Machine-learning estimates, not calculations

Formula & Functional & Remark & Work of interfacial separation [J/m^2] \\
\hline
P6/mmm TaB2(0001) on Fm-3m K2Pt(111) & ML-estimated r2SCAN+rVV10 & this method failed a lab check: work of separation & 0.95 \\
Ni3Ge(111) deposited on ZnPdF6(0001) & ML-estimated r2SCAN+rVV10 & this method failed a lab check: work of separation & 2.14 \\